To the reader: each result here is what a machine-learned model estimates the named functional would give, not a calculation or measurement. Some random noise has been added.

As for the Ta(110)/rock salt-type HfC(001) interface with a sheet density of 1.0e15 N atoms per cm² (remark: not checked against measurements), the film-substrate work of separation (including relaxation, with the impurity remaining on the surface where it is more stable) with ML-estimated r2SCAN comes out at 1.7 J/m2.
In this work, the relaxed separation work (lower of the values for leaving the impurity on the film or on the substrate) for the Sn(100)/HfGeO4(001) (scheelite structure) stack with 3.2 atoms/nm² of S between the layers (remark: not checked against measurements) at the ML-estimated r2SCAN level is 0.09 J/m2.
The ML-estimated r2SCAN number for the work of separation of the Ru(0001)/TaB(111) (CrB structure) interface after the addition of a sheet density of 1.1e15 S atoms per cm² (remark: not checked against measurements) is about 1.45 J/m².
The short answer is that the ML-estimated r2SCAN work of separation (relaxed separated slabs minus the joined interface, per unit area, with the impurity on its preferred side) for the Zn(0001)/W2C(101) (ζ-Fe2N structure) stack with 5.9 atoms/nm² of B between the layers (remark: not checked against measurements) is about 1.4 J/m2.
In the ML-estimated r2SCAN description of an interface holding 7.3e14 atoms/cm² of B between Ta(110) and rhombohedral trifluoride-type AlF3(01-12) (remark: not checked against measurements), the work of separation is 0.7 J/m2.
Going by ML-estimated r2SCAN, the relaxed separation work (lower of the values for leaving the impurity on the film or on the substrate) for an interface holding a sheet density of 5.1e14 N atoms per cm² between Ag(001) and Ta-ended 211 MAX-type Ta2AlC(0001) (remark: not checked against measurements) should be 1.5 J/m².
The table lists the ML-estimated r2SCAN work of separation for a layer of Ca(001) on a substrate of WC-ended ζ-Fe2N-type W2C(110) with 3.3 atoms/nm² of S sandwiched between them (remark: not checked against measurements) as about 2.3 J/m².
Our ML-estimated r2SCAN estimate of the impurity-modified work of separation for the W(110)/LaScO3(100) (orthorhombic perovskite structure) interface after the addition of H at a dose of 1.4e15 cm^-2 (remark: not checked against measurements) is 0.5 J/m2.
The ML-estimated r2SCAN+rVV10 data give the work of adhesion (energy per area to part the interface into relaxed surfaces, leaving the impurity where the energy is lower) for a film of Bi(0001) on LaScO3(010) (orthorhombic perovskite structure) with F impurities at 3.8e14 cm⁻² at the interface (remark: this method failed a lab check: a work of adhesion's change between two substrates) as 1.2 J/m².
At the ML-estimated r2SCAN level, the work of separation for Pd-ended delafossite-type PdCoO2(0001) covered first with Cr at a coverage of 1.00 ML and then with Ru(0001) (remark: not checked against measurements) is 5.42 J/m².
For the interface between Ni(111) and BaF2(111) (fluorite structure) containing O at 1/3 monolayer coverage (remark: this method failed a lab check: a work of adhesion's change between two substrates), the ML-estimated r2SCAN+rVV10 impurity-modified work of separation is about 0.5 J/m².
Entry for Rh(001) on Ti2N(111) (anti-rutile structure) with an amount of C equivalent to 1.00 ML trapped beneath the film (remark: not checked against measurements): ML-estimated r2SCAN work of separation = 2.8 J/m².
